Compound; Symmetry; System; Method; Result
pyrochlore erbium titanate; -; -; ML-r²SCAN shifted to the HSE06 gap; direct optical absorption onset E_onset at 10 μm⁻¹ 4.8 eV
(1 1 1)-oriented Ra2P7Cl surface; P2_1/m, no. 11; -; ML-r²SCAN+rVV10; estimated surface band gap 1.6 eV
Ca3Fe9B6Ru4; I-4; -; ML-r²SCAN; resistivity–mean free path product along the worst axis 38 ×10⁻¹⁶ Ω m²
ordered Hf0.5Ti0.5NiPdZn; P-4m2, no. 115; -; ML-r²SCAN; minimum plasma energy ħω_p 3.8 eV
Sr2HgSbP; Cmc2_1, no. 36; -; ML-r²SCAN + SOC; k-linear spin-splitting coefficient of the valence band 0.663 eV Å
Co2NiAg2Ir4; C2/m; -; ML-r²SCAN; cohesion energy calculated with SO coupling 4.9 eV atom⁻¹
LaCaB3O7; Cmme; -; ML-r²SCAN + SOC; k-linear spin-splitting coefficient of the valence band 0.000 eV Å
B12H18N4; P21/c; -; ML-r²SCAN+rVV10 shifted to the HSE06 gap; direct optical absorption onset E_onset at 10 μm⁻¹ 5.3 eV
Zr4AuC3; P63/mmc; neutral C vacancy, C-rich; ML-r²SCAN; total moment difference (final − initial) 0.0 μB
MgLaO2I; Cmcm, no. 63; -; ML-r²SCAN; energy separation to the next conduction band 0.1 eV
Ni4ZnSn; C2/m, no. 12; -; ML-r²SCAN; mean atomic volume 12 Å^3/atom
HfMo2Ni; P4mm; -; ML-r²SCAN; cohesion energy calculated with SO coupling 5.6 eV atom⁻¹